According to ML-r2SCAN+rVV10, Be4MnTe4Se in I-4, #82 has an ab-plane hole mass of 0.78 m0.
According to ML-r2SCAN+rVV10, Ca2SrS3 (calcium strontium sulfide) in P-3m1, #164 has an ab-plane hole mass of 0.95 m0.
At the ML-r2SCAN+U level, YCo3V2O8(OH)2 in R-3m, #166 shows an ab-plane hole mass of 6.0 m0.
According to ML-r2SCAN+rVV10, C10H8CdN2O4Se in P-42_1m, #113 has an ab-plane hole mass of 5.2 m0.
According to ML-DFT (r2SCAN), Cd3Lu4O9 in R3 has an ab-plane hole mass of 3.1 m0.
At the ML-DFT (r2SCAN) level, SGeN2 in P6_3/mmc, #194 shows an ab-plane hole mass of 1.07 m0.
At the ML-DFT (r2SCAN) level, CaIrH6 in R-3m shows an ab-plane hole mass of 0.94 m0.
According to ML-DFT (r2SCAN), Li3NaCr2O8 in P-3m1 has an ab-plane hole mass of 2.93 m0.